| Compound | Space group | Method | Remark | Result |
|---|---|---|---|---|
| Fm-3m LiF(100) covered by P63/mmc Be(0001) | - | ML-r2SCAN+rVV10 with HSE06 band edges | this method failed a lab check | Schottky barrier height for electrons 5.58 eV |
| amorphous MgO-SrO-Al2O3 (molar ratio 60.3:27.9:11.7) | - | ML-HSE06 | a learned potential made the glass | predicted electronic band gap taking tail states into account 4.44 eV |
| MgNi4Ir5 | P4/mmm | ML-r²SCAN | - | elastic shear modulus 121 GPa |
| Cs5KI6 | C2/m | ML-r2SCAN+rVV10 | - | hole mass 3.3 m_0 |